Properties predicted by machine learning for possibly hypothetical materials (not first-principles results):

an ML model of a dielectric-dependent hybrid + spin-orbit coupling predicts that the interface of β-Al₀.₅In₀.₅GaO₃ with β-Al₀.₇₅Ga₁.₂₅O₃ grown on β-Ga₂O₃(2̄01) (remark: this method failed a lab check) has a conduction band discontinuity ΔEc (positive if higher in β-Al₀.₇₅Ga₁.₂₅O₃) of 0.48 eV. an ML model of a dielectric-dependent hybrid + spin-orbit coupling predicts that Ba0.5Sr0.5Zr0.5Ti0.5O3/LaScO3 on PbSnO3(001) (remark: this method failed a lab check) has a conduction band discontinuity ΔEc (positive if higher in LaScO₃) of 1.95 eV. an ML model of a dielectric-dependent hybrid + spin-orbit coupling predicts that the interface of La₀.₅Bi₀.₅LuO₃ with LaInO₃ grown on AgNbO₃(001) (remark: this method failed a lab check) has a conduction band discontinuity ΔEc (positive if higher in LaInO₃) of 0.28 eV. an ML model of a dielectric-dependent hybrid + spin-orbit coupling predicts that the interface of β-AlIn₀.₂₅Ga₀.₇₅O₃ with β-AlGaO₃ grown on β-Al₀.₂₅Am₀.₂₅Ga₁.₅O₃(2̄01) (remark: this method failed a lab check) has a conduction band discontinuity ΔEc (positive if higher in β-AlGaO₃) of 0.20 eV. an ML model of a dielectric-dependent hybrid + spin-orbit coupling gives the interface of β-Al₁.₅In₀.₅O₃ with β-Al₀.₇₅In₀.₂₅GaO₃ grown on β-Al₀.₇₅Ga₁.₂₅O₃(010) (remark: this method failed a lab check) a conduction band discontinuity ΔEc (positive if higher in β-Al₀.₇₅In₀.₂₅GaO₃) of -0.27 eV. an ML model of a dielectric-dependent hybrid + spin-orbit coupling gives the interface of Sr₀.₅Pb₀.₅Sn₀.₇₅Ti₀.₂₅O₃ with K₀.₅Ag₀.₅TaO₃ grown on KTaO₃(001) (remark: this method failed a lab check) a conduction band discontinuity ΔEc (positive if higher in K₀.₅Ag₀.₅TaO₃) of -0.94 eV. an ML model of a dielectric-dependent hybrid + spin-orbit coupling gives β-Al0.5Ga1.5O3/β-ScGaO3 on β-Ga2O3(−201) (remark: this method failed a lab check) a conduction band discontinuity ΔEc (positive if higher in β-ScGaO₃) of 0.63 eV. an ML model of a dielectric-dependent hybrid + spin-orbit coupling gives the interface of Sr₀.₅Ca₀.₅TiO₃ with PbHf₀.₅Ti₀.₅O₃ grown on SrSnO₃(001) (remark: this method failed a lab check) a conduction band discontinuity ΔEc (positive if higher in PbHf₀.₅Ti₀.₅O₃) of 0.46 eV. an ML model of a dielectric-dependent hybrid + spin-orbit coupling gives the interface of β-In₀.₂₅Ga₁.₇₅O₃ with β-AlIn₀.₂₅Ga₀.₇₅O₃ grown on β-Al₀.₅In₀.₅GaO₃(001) (remark: this method failed a lab check) a conduction band discontinuity ΔEc (positive if higher in β-AlIn₀.₂₅Ga₀.₇₅O₃) of 0.63 eV. an ML model of a dielectric-dependent hybrid + spin-orbit coupling gives β-In0.25Ga1.75O3/β-Al0.75In0.5Ga0.75O3 on β-Al0.5In0.25Ga1.25O3(001) (remark: this method failed a lab check) a conduction band discontinuity ΔEc (positive if higher in β-Al₀.₇₅In₀.₅Ga₀.₇₅O₃) of 0.22 eV. an ML model of a dielectric-dependent hybrid + spin-orbit coupling predicts that the interface of La₀.₅Y₀.₅Al₀.₇₅In₀.₂₅O₃ with NaNbO₃ grown on SrZrO₃(001) (remark: this method failed a lab check) has a conduction band discontinuity ΔEc (positive if higher in NaNbO₃) of -2.99 eV. an ML model of a dielectric-dependent hybrid + spin-orbit coupling gives the interface of Na₀.₅Ag₀.₅TaO₃ with Ba₀.₅Sr₀.₅HfO₃ grown on Ba₀.₅Sr₀.₅TiO₃(001) (remark: this method failed a lab check) a conduction band discontinuity ΔEc (positive if higher in Ba₀.₅Sr₀.₅HfO₃) of 1.67 eV. an ML model of a dielectric-dependent hybrid + spin-orbit coupling predicts that the interface of KNbO₃ with KTa₀.₂₅Nb₀.₇₅O₃ grown on PbSnO₃(001) (remark: this method failed a lab check) has a conduction band discontinuity ΔEc (positive if higher in KTa₀.₂₅Nb₀.₇₅O₃) of 0.06 eV. an ML model of a dielectric-dependent hybrid + spin-orbit coupling gives the interface of Ca₀.₅Pb₀.₅Zr₀.₅Ge₀.₅O₃ with BiAlO₃ grown on NaSbO₃(001) (remark: this method failed a lab check) a conduction band discontinuity ΔEc (positive if higher in BiAlO₃) of -1.95 eV. an ML model of a dielectric-dependent hybrid + spin-orbit coupling gives the interface of β-In₀.₅Ga₁.₅O₃ with β-Ga₂O₃ grown on β-Al₀.₇₅Ga₁.₂₅O₃(2̄01) (remark: this method failed a lab check) a conduction band discontinuity ΔEc (positive if higher in β-Ga₂O₃) of 0.25 eV. an ML model of a dielectric-dependent hybrid + spin-orbit coupling predicts that the interface of KTa₀.₂₅Sb₀.₇₅O₃ with BaTiO₃ grown on LaIn₀.₂₅Y₀.₇₅O₃(001) (remark: this method failed a lab check) has a conduction band discontinuity ΔEc (positive if higher in BaTiO₃) of 1.12 eV.